Estimated by a model fitted to DFT

At the ML-predicted HSE06 hybrid DFT level, the Mn_i–P_Si complex in diamond cubic Si (remark: shallow levels aren't counted) shows a donor level (0/+1) above Ev of 0.87 eV.
At the estimated HSE06 hybrid DFT level, the Se_C–Au_C complex in diamond (C) (remark: shallow levels aren't counted) shows an acceptor level (−1/0) above Ev of 2.82 eV.
According to estimated HSE06 hybrid DFT, the Ge_Si–C_O complex in N2OSi2 in Cmc2_1 (remark: shallow levels aren't counted) has an acceptor level (−1/0) above Ev of 2.84 eV.
According to ML-estimated HSE06 hybrid DFT, F on O's site next to La on Hf's site in HfO2 in Pca21 (remark: shallow levels aren't counted) has a donor level (0/+1) above Ev of 0.56 eV.